None of the values below was calculated or measured; each is a machine-learned estimate of what the named method would yield. Some random noise has been added.

If ML-r2SCAN meta-GGA is used for the Mo3Si/Si(110) interface with the sulfur-on-Si substitution (remark: an idealized interface), the resulting interfacial segregation energy is -2.27 eV.
The ML-r2SCAN meta-GGA data give the segregation energy (minimum dopant energy over interface sites minus its energy within the semiconductor) for a single fluorine interstitial where amorphous Ho0.7Si0.3O1.41N0.16 meets Ge(001) (remark: an idealized interface; a learned potential made the glass) as -2.6 eV.
With the ML-r2SCAN meta-GGA functional, the minimum segregation energy (interface minus semiconductor interior, at the most favourable site) for substitutional selenium where Mo2B meets Si(001) (remark: an idealized interface) works out to -1.9 eV.
Note on the Al4V cluster in diamond cubic Si (Fd-3m) after capturing interstitial lithium: capture energy (drop in energy on adding one neutral interstitial to the neutral cluster) with ML-HSE06 hybrid DFT is 0.8 eV.
Here the interface segregation energy (referenced to the dopant inside the semiconductor, negative if the best interface site attracts it) for a single platinum interstitial located at the Si(001)/Ir (fcc) boundary (remark: an idealized interface) is given by ML-r2SCAN meta-GGA as about -2.49 eV.
Our ML-r2SCAN meta-GGA estimate of the work of separation after relaxation for Rh(111) in contact with LiNbO3(11-20) (lithium niobate structure) across an interface containing 2/3 ML of fluorine (remark: not checked against measurements) is about 0.89 J m-2.
The ML-HSE06 hybrid DFT number for the incremental binding energy (separate cluster and interstitial minus the combined complex, all neutral) of the vacancy-dopant cluster AlV in silicon-I with one platinum atom in an interstitial position attached is about 4.7 eV.
[ML-r2SCAN meta-GGA] The work of separation (relaxed separated slabs minus the joined interface, per unit area, with the impurity on its preferred side) for the Tl(0001)/Al-terminated AlB2(0001) (aluminium diboride structure) junction incorporating carbon at 1.14 monolayer coverage (remark: not checked against measurements) is 0.6 J m-2.
ML-r2SCAN+rVV10 predicts the work of separation (relaxed separated slabs minus the joined interface, per unit area, with the impurity on its preferred side) for Rh(111) bonded to LaAlO3(10-10) (rhombohedral perovskite structure) with nitrogen impurities at 7.9e14 cm⁻² in between (remark: this method failed a lab check: a work of adhesion's change between two substrates) to be 1.1 J m-2.
Within ML-r2SCAN meta-GGA, the work of separation (relaxed separated slabs minus the joined interface, per unit area, with the impurity on its preferred side) for TiN(001) on MoB(112) (α-MoB structure) with manganese at 6.5 atoms per nm² where the two meet (remark: not checked against measurements) comes to 2.3 J m-2.
Within ML-HSE06 hybrid DFT, the binding energy (positive if they attract) (between neutral defects) for the Cl_O-Fᵢ complex in disilicon dinitride oxide (Cmc2₁, no. 36) comes to 3.60 eV.
Based on ML-r2SCAN+rVV10, the separation energy per unit area (after relaxation, impurity kept on the side that minimizes the energy) for the TiN(001)/TaN(10-11) (ε-TaN structure) stack with chlorine at 7.2 atoms per nm² between the layers (remark: this method has passed no lab check, and failed one on pairs that react) is estimated at 1.1 J m-2.
In the case of an O–Pd defect pair (O_C–Pd_i) in 4H-SiC, the Eb for neutral pair from neutral constituents (positive means attraction) from ML-HSE06 hybrid DFT is 3.5 eV.
Note that the ML-r2SCAN meta-GGA minimum segregation energy (interface minus semiconductor interior, at the most favourable site) for a single tantalum interstitial at an interface site in the La3In/Si(001) stack (remark: an idealized interface) is -2.23 eV.
For the carbon-nickel pair (C_i–Ni_i) in zinc-blende Si0.5Ge0.5 (F-43m, #216, an ordered alloy), ML-HSE06 hybrid DFT gives the binding energy of the complex (neutral defects, positive means attraction) as 1.5 eV.
Checked the ML-r2SCAN meta-GGA impurity-modified work of separation for the Rh(001)/HfO2(100) (polar orthorhombic hafnia structure) stack with oxygen impurities at 4.0e14 cm⁻² between the layers (remark: not checked against measurements) and got 1.3 J m-2.
